Compound	Symmetry	System	Theory	Result
ScMn2	P6_3/mmc, no. 194	(10-10) slab	ML-r²SCAN	direction-averaged surface stress (tensile positive) 0.3 N/m
BaCoO3	P21/m	-	ML-r²SCAN+U shifted to the HSE06 gap	predicted absorption onset energy minus bandgap 0.08 eV
Y4SbTe3	I4/mmm, no. 139	-	ML-r²SCAN	Young's modulus 81 GPa
MgSnHg2Pb2I4F8	C2/m, no. 12	-	ML-r²SCAN+rVV10	crystallographic density Dx 6.7 g/cc
Sc2BiAs	R3m, no. 160	-	ML-r²SCAN	ε2^inter(0.75 eV) 13
CaOs2Si2	I4/mmm, no. 139	-	ML-r²SCAN	solar absorptance at zero transmittance 49 %
NiRh5In6	P2/m	-	ML-r²SCAN	ε2^inter(3 eV) 9
ScGaMoO6	P-31c, no. 163	temp. 300 K	ML-r²SCAN	c-axis phonon thermal conductivity kph 3.4 W/(m·K)